The following values are all machine-learning estimates of the named functional's results, rather than calculations or measurements. Some random noise has been added.

Using surrogate r²SCAN, we find that the interface segregation energy (lowest-energy interface site minus semiconductor bulk site) for an interstitial H atom at the Eu/Si(001) interface (remark: an idealized interface) is about -4.8 eV.
For a system consisting of the Mo3Ge (A15)/Si(111) interface with the Sb_Si substitutional defect (remark: an idealized interface), the surrogate r²SCAN dopant segregation energy is -0.8 eV.
Surrogate r²SCAN | the LaGe/Ge(001) heterointerface hosting an interstitial B atom (remark: an idealized interface) | best-site segregation energy | -3.23 eV
For the Cr interstitial in the interfacial region of YTe/Si(111) (remark: an idealized interface), the surrogate r²SCAN interface segregation energy (referenced to the dopant inside the semiconductor, negative if the best interface site attracts it) is -0.8 eV.
The short answer is that the surrogate r²SCAN best-site segregation energy for the B-on-Ge substitution located at the Ge(111)/Ir2Si (Co2Si type) boundary (remark: an idealized interface) is -1.1 eV.
Surrogate r²SCAN predicts the interfacial segregation energy for the In_Si substitutional defect at the plane of contact between Sb and SiGe(110) (remark: an idealized interface) to be -1.21 eV.
In surrogate r²SCAN, the dopant segregation energy (best interface site relative to the semiconductor interior, negative if the interface is preferred) associated with Ge at a site normally held by Si sitting between the Ru film and the Si(111) surface (remark: an idealized interface) is 0.06 eV.
Here the interface segregation energy (lowest-energy interface site minus semiconductor bulk site) for the Al interstitial where Gd5Si3 (relaxed from COD 1533596) meets Si(111) (remark: an idealized interface) is given by surrogate r²SCAN as -2.9 eV.
Turning to S at an interstitial site in the interfacial region of NbN/Si(001) (remark: an idealized interface), the surrogate r²SCAN segregation energy (final minus initial energy as the dopant leaves the semiconductor interior for the best interface site) amounts to -2.1 eV.
For the bulk-to-interface transfer energy (dopant energy at the best interface site minus that in the semiconductor) for the S interstitial in the interfacial region of a-Al2O3/Si3Ge(001) (remark: an idealized interface; a learned potential made the glass), the surrogate r²SCAN value is about -0.5 eV.
Surrogate r²SCAN | an interface between In (body-centred tetragonal) and Si(110) containing one Al atom in place of a host Si atom (remark: an idealized interface) | interface segregation energy | -1.08 eV
For the interface segregation energy (lowest-energy interface site minus semiconductor bulk site) of the CoSi2 (fluorite type)/Ge(110) heterointerface hosting one C atom in place of a host Ge atom (remark: an idealized interface), surrogate r²SCAN yields -0.1 eV.
Surrogate r²SCAN predicts the segregation energy per atom (most stable interface position minus a position inside the semiconductor) for a single Hf interstitial at the interface between PdGe and Si(001) (remark: an idealized interface) to be -2.7 eV.
When a-In0.9P0.1O1.6 on Si(001) with Na at an interstitial site at the interface (remark: an idealized interface; a learned potential made the glass) is treated with surrogate r²SCAN, the dopant segregation energy (positive if the dopant prefers the semiconductor interior to every interface site) is about -3.37 eV.
